Estimates for ideal, clean interfaces

crystal	theory	remark	work of separation [J/m²]
P2/c LuTaO4(11-1) on I-4 BAsO4(100)	surrogate r²SCAN+rVV10	-	0.48
SrHCl (001) covered by cubic CdS (100)	surrogate r²SCAN+rVV10	-	0.57
Ge (100) covered by HoS (100)	surrogate r²SCAN+rVV10	this method failed a lab check: work of separation	1.62
AgMg (110) deposited on SnO2 (101)	surrogate r²SCAN+rVV10	this method failed a lab check: a work of adhesion's change between two substrates	2.56
Pb (001) deposited on Mo-ended Mo2B (001)	surrogate r²SCAN+rVV10	this method has passed no lab check, and failed one on pairs that react	2.15
Al3Sc (111) deposited on TiN (110)	surrogate r²SCAN+rVV10	this method has passed no lab check, and failed one on pairs that react	2.71
IrF3 (10-14) covered by PdTe (10-10)	surrogate r²SCAN+rVV10	this method failed a lab check: work of separation	1.75
Rh (110) covered by Hf3Ge2 (111)	surrogate r²SCAN+rVV10	-	5.44
NaRhO2 (10-14) covered by TbTe (100)	surrogate r²SCAN+rVV10	this method failed a lab check: work of separation	1.57
ScAlN2 (010) [wurtzite (10-10)] covered by BeS (110)	surrogate r²SCAN+rVV10	-	2.85
KNdTe2 (10-11) covered by YCu5 (0001)	surrogate r²SCAN+rVV10	this method failed a lab check: work of separation	0.92
Fm-3m Ag(111) on P21/m HfS3(001)	surrogate r²SCAN+rVV10	this method failed a lab check: work of separation	0.67
Fm-3m Co2MnGa(100) on I-42d MgGeP2(001)	surrogate r²SCAN+rVV10	this method failed a lab check: work of separation	3.18
FeBO3 (0001) covered by TbZn (110)	surrogate r²SCAN+rVV10	this method failed a lab check: work of separation	2.72
rhombohedral Ga2O3 (0001) covered by FeNi3 (111)	surrogate r²SCAN+rVV10	this method failed a lab check: work of separation	1.66
Ta5B6 (010) covered by Nb3B2 (100)	surrogate r²SCAN+rVV10	-	6.87
Bi2GeO5 (100) covered by LaZn5 (10-10)	surrogate r²SCAN+rVV10	this method failed a lab check: work of separation	2.29
Ce (001) deposited on LiCl (110)	surrogate r²SCAN+rVV10	this method failed a lab check: a work of adhesion's change between two substrates	0.6
Cu (001) deposited on ReO3 (110)	surrogate r²SCAN+rVV10	this method has passed no lab check, and failed one on pairs that react	1.06
Pd (100) covered by PtGe (101)	surrogate r²SCAN+rVV10	-	3.5
BaPd (010) covered by HoRh (110)	surrogate r²SCAN+rVV10	-	1.32
NaH (100) covered by Ti (10-10)	surrogate r²SCAN+rVV10	this method failed a lab check: work of separation	1.21
MgAl2C2 (0001) covered by Li3Sb (111)	surrogate r²SCAN+rVV10	-	0.91
InF3 (10-14) covered by hexagonal GaN (10-10)	surrogate r²SCAN+rVV10	-	2.19
TiO2 (112) [I4_1/amd] covered by NaInS2 (10-14)	surrogate r²SCAN+rVV10	-	0.73
Sc2C (01-11) covered by YAg (100)	surrogate r²SCAN+rVV10	-	1.85
RuTe2 (100) covered by V3Si (110)	surrogate r²SCAN+rVV10	this method failed a lab check: work of separation	3.07
TaS2 (0001) covered by Ag (100)	surrogate r²SCAN+rVV10	-	1.38
Fe (110) deposited on Ta2C (01−12)	surrogate r²SCAN+rVV10	this method has passed no lab check, and failed one on pairs that react	4.23
MoSe2 (0001) covered by Pa (110)	surrogate r²SCAN+rVV10	this method failed a lab check: work of separation	1.83
Cu15Si4 (110) covered by V3Sn (110)	surrogate r²SCAN+rVV10	-	4.59
Zn2PN3 (100) covered by ferroelectric orthorhombic ZrO2 (210)	surrogate r²SCAN+rVV10	-	1.84